Surrogate-model predictions

tetragonal Sr2TiO4 (001) on a tetragonal CuInTe2 (001) substrate | ML-predicted r²SCAN+rVV10 | work of separation (WoS): 0.4 J m⁻²
tetragonal TaP (103) on a rhombohedral Ge4As2Te7 (0001) substrate | ML-predicted r²SCAN+rVV10 (remark: this method failed a lab check: work of separation) | work of separation (WoS): 0.58 J m⁻²
P63/mmc Os(10-10) on Im-3m K(110) | ML-predicted r²SCAN+rVV10 | work of separation (WoS): 1.46 J m⁻²
hexagonal Zn (0001) on a cubic YMg (110) substrate | ML-predicted r²SCAN+rVV10 | work of separation (WoS): 2.01 J m⁻²
P63/mmc Sr(10-11) on P63/mmc PtSb(10-10) | ML-predicted r²SCAN+rVV10 | work of separation (WoS): 2.04 J m⁻²
R-3c LaCuO3(01-12) on P63/mmc Mo2GaC(0001) | ML-predicted r²SCAN+rVV10 | work of separation (WoS): 5.88 J m⁻²
cubic YPd3 (100) on a cubic ScPt3 (100) substrate | ML-predicted r²SCAN+rVV10 | work of separation (WoS): 4.65 J m⁻²
orthorhombic LaBO3 (101) on a tetragonal HfO2 (001) substrate | ML-predicted r²SCAN+rVV10 | work of separation (WoS): 1.68 J m⁻²